Values estimated by a neural network for known or invented materials (not simulated directly).

Calculations on Y0.5La0.5GaO3/NaSbO3 on LaAlO3(001) with an ML model of a dielectric-dependent hybrid + spin-orbit coupling (remark: this method failed a lab check) yield a valence-band edge of La0.5Y0.5GaO3 above that of NaSbO3 of 0.8 eV.

With ML-DFT (r2SCAN), we obtain for a neutral U vacancy in U2B3 (Cmcm) (U-rich) a defect formation energy of 3.0 eV.

With ML-DFT (r2SCAN), we obtain for the lithium zirconium mercury oxide Li2Zr3Hg5O11 (P63/mmc) (at a temperature of 300 K) an isotopically pure lattice thermal conductivity of 3 W/mK.

Calculations on the yttrium gallium nitride YGaN2 (I-42d) with ML-DFT (r2SCAN) yield an electronic part of the relative permittivity at the r²SCAN level of 6.2.

Calculations on AgMgPO4 (P-1) with ML-DFT (r2SCAN) yield a hole effective mass mh* of 4 m₀.

With ML-r²SCAN+rVV10, we obtain for the cesium mercury indium telluride Cs3Hg2In3Te8 (P-4) a formation enthalpy of -0.7 eV atom⁻¹.

With ML-DFT (r2SCAN), we obtain for the ZrIr3/ZnO(0001) contact a γ_int of -0.6 J/m^2.

With ML-r²SCAN+rVV10, we obtain for a neutral v_Se center in titanium selenide Ti2Se (P21/m) (selenium chemical potential at its upper limit) a defect formation energy of 4.3 eV.